Machine-learning estimates for materials that may not exist.

We ran ML-r²SCAN on a (010) slab of TbFeAl$_{2}$ (Cmcm) and found that its workfunction is 2.7 eV.